Surrogate-model predictions

compound, symmetry, case, theory, result
m-zirconia, -, barium substitutional on zirconium next to a calcium substitutional on zirconium, ML-estimated HSE06, binding energy (positive if they attract) (Ba_Zr(0) + Ca_Zr(0) → Ba_Zr–Ca_Zr(0)) 1.46 eV
silicon, -, hydrogen in an interstitial position next to sodium in an interstitial position, ML-estimated HSE06, binding energy (positive if they attract) (H_i(-1) + Na_i(+1) → H_i–Na_i(0)) 1 eV
β-gallium oxide, -, copper in an interstitial position next to an oxygen interstitial, estimated HSE06, binding energy (positive if they attract) (Fermi level at mid-gap) 0.36 eV
4H-SiC, P63mc, F on C's site next to Zr on Si's site, surrogate HSE06, binding energy (positive if they attract) (Fermi level at the valence band's top) 1.01 eV